Estimates, from a fitted model

Columns: ML-estimated highest optical mode frequency [cm⁻¹]; ML-estimated heat of formation [eV per atom]; ML-estimated Debye temperature [kelvin]; ML-estimated volume per atom [Å³]
TiIr0.4Rh0.6Zn: 302 -0.61 338 14.8
Ge₀.₅₉Sn₀.₄₁: 262 0.02 275 27
K₂HfHg₃Te₂Cl₈: 326 -1.30 132 30
NaSi₂Au: 465 -0.15 282 20
VGa₂HO₅: 1557 -2.14 550 9.6
Mg₅NiS₈: 415 -1.24 409 18.8
AgRe₂Cl: 254 -0.12 227 17.7
Cr₀.₈Mn₀.₂Si₂: 479 -0.27 778 12.1
CsSe₅Te: 253 -0.36 138 33
F₂: 1108 -0.22 157 15.2
Rb₂Cr₄CuH₄S₁₆: 1255 -0.60 236 21
Se₀.₅S₀.₅I: 406 -0.01 116 35
RbTb₉Cd₄Se₁₈: 218 -1.73 192 28
Sc₂MnO₄: 653 -3.40 576 12.1
B₆O₁₆Si₂Sr₃: 1394 -3.08 602 10.5
LiNb₀.₆₂Ta₀.₃₈O₃: 884 -2.85 512 10.5